# Values estimated by a neural network for possibly hypothetical materials (not calculations)

YTa4Zn7Ru4 [P4mm, tetragonal] by ML-r2SCAN meta-GGA -> imaginary part of the interband dielectric function at 1 eV 27.2
ScIn2Al [I-4m2] by ML-r2SCAN meta-GGA -> imaginary part of the interband dielectric function at 1 eV 28.9
LaAlSn2 [P4/mmm, tetragonal] by ML-r2SCAN meta-GGA -> imaginary part of the interband dielectric function at 1 eV 50.6
Ir2HfSi [Cmcm, orthorhombic] by ML-r2SCAN meta-GGA -> imaginary part of the interband dielectric function at 1 eV 22.5
La5V [P4/mmm, tetragonal] by ML-r2SCAN meta-GGA -> imaginary part of the interband dielectric function at 1 eV 50.9
Ca2Zn6Ge5 [I4/mmm, tetragonal] by ML-r2SCAN meta-GGA -> imaginary part of the interband dielectric function at 1 eV 23.2
YRh2PdGa4 [R-3m] by ML-r2SCAN meta-GGA -> imaginary part of the interband dielectric function at 1 eV 31.9
Zr3Pd12Ag [P4/mmm] by ML-r2SCAN meta-GGA -> imaginary part of the interband dielectric function at 1 eV 12.1
Rh3CuSi4 [Pmmm] by ML-r2SCAN meta-GGA -> imaginary part of the interband dielectric function at 1 eV 25.5
Mo2Co3Sn [P63/mmc] by ML-r2SCAN meta-GGA -> imaginary part of the interband dielectric function at 1 eV 45.7
La6SnBi3Se2 [C2/m, monoclinic] by ML-r2SCAN+rVV10 -> imaginary part of the interband dielectric function at 1 eV 7.6
AlCoW2C5 [P6_3/mmc, hexagonal] by ML-r2SCAN meta-GGA -> imaginary part of the interband dielectric function at 1 eV 15.4
YRe3Fe4 [Pmm2, orthorhombic] by ML-r2SCAN meta-GGA -> imaginary part of the interband dielectric function at 1 eV 48.9
LiMoB3 [Cmcm] by ML-r2SCAN meta-GGA -> imaginary part of the interband dielectric function at 1 eV 27.4
Sc5SnAs6 [C2/m, monoclinic] by ML-r2SCAN meta-GGA -> imaginary part of the interband dielectric function at 1 eV 12.2
BaGa7 [C2/m, monoclinic] by ML-r2SCAN meta-GGA -> imaginary part of the interband dielectric function at 1 eV 50.3